Machine-learning estimates, not calculations

## Nb3Al2C(100) deposited on Ti5Se4(110)
ML-estimated r2SCAN+rVV10 results
work per unit area to separate the interface into two free surfaces: 2.16 J m⁻²

## Pd2B(010) deposited on KZnF3(100)
ML-estimated r2SCAN+rVV10 results
remark: this method failed a lab check: work of separation
work per unit area to separate the interface into two free surfaces: 0.84 J m⁻²

## Ba(110) on Na2O(111) (antifluorite type)
ML-estimated r2SCAN+rVV10 results
remark: this method failed a lab check: a work of adhesion's change between two substrates
reversible work per unit area to separate the interface into two free surfaces: 0.42 J m⁻²

## Ni3Ge(110) deposited on Sr2Ge(100)
ML-estimated r2SCAN+rVV10 results
remark: this method failed a lab check: work of separation
work per unit area to separate the interface into two free surfaces: 2.17 J m⁻²

## SnSb2Te4(0001) deposited on CaZn2As2(0001)
ML-estimated r2SCAN+rVV10 results
work per unit area to separate the interface into two free surfaces: 0.48 J m⁻²

## body-centered cubic W(100) deposited on NdSF(001)
ML-estimated r2SCAN+rVV10 results
remark: this method failed a lab check: work of separation
work per unit area to separate the interface into two free surfaces: 2.24 J m⁻²

## CaZnF4(001) deposited on CaMnO3(010)
ML-estimated r2SCAN+rVV10 results
work per unit area to separate the interface into two free surfaces: 1.66 J m⁻²

## CuAu3(111) deposited on Bi2Te2S(0001)
ML-estimated r2SCAN+rVV10 results
remark: this method failed a lab check: work of separation
work per unit area to separate the interface into two free surfaces: 0.73 J m⁻²

## KAlF4(001) deposited on SiO2(001) (I-42d)
ML-estimated r2SCAN+rVV10 results
work per unit area to separate the interface into two free surfaces: 1.34 J m⁻²

## YB12(100) deposited on NdCd(100)
ML-estimated r2SCAN+rVV10 results
work per unit area to separate the interface into two free surfaces: 3.72 J m⁻²

## tetragonal YSi2(101) deposited on RbLuS2(10-11)
ML-estimated r2SCAN+rVV10 results
remark: this method failed a lab check: work of separation
work per unit area to separate the interface into two free surfaces: 0.79 J m⁻²

## LuRh2(110) deposited on CsBr(110)
ML-estimated r2SCAN+rVV10 results
remark: this method failed a lab check: work of separation
work per unit area to separate the interface into two free surfaces: 0.81 J m⁻²